## Ba5Ni4 [C2/m]
ML-r2SCAN results
elastic stiffness constant C12: 12 GPa

## Ba3BAsSe4O4 [P3121]
ML-r2SCAN results
elastic stiffness constant C12: 27 GPa

## Mg2Cu [I4/mcm]
ML-r2SCAN results
elastic stiffness constant C12: 46 GPa

## TlOAs [C2/m]
ML-r2SCAN results
elastic stiffness constant C12: 14 GPa

## CdCrF5 [C2/c]
ML-r2SCAN+U results
elastic stiffness constant C12: 26 GPa

## ScLaCr4 [I-4m2]
ML-r2SCAN results
elastic stiffness constant C12: 36 GPa

## MgBeTe2 [P-4m2]
ML-r2SCAN+rVV10 results
elastic stiffness constant C12: 21 GPa

## Ca3Ga2Al4 [C2/m]
ML-r2SCAN results
elastic stiffness constant C12: 30 GPa

## SrCa3Hf10O6N12 [P1]
ML-r2SCAN results
elastic stiffness constant C12: 116 GPa

## SrYSiF [P4/nmm]
ML-r2SCAN results
elastic stiffness constant C12: 35 GPa

## MnAsS [Pmn21]
ML-r2SCAN results
elastic stiffness constant C12: 40 GPa

## FeMnO2 [C2/c]
ML-r2SCAN+rVV10 results
elastic stiffness constant C12: 115 GPa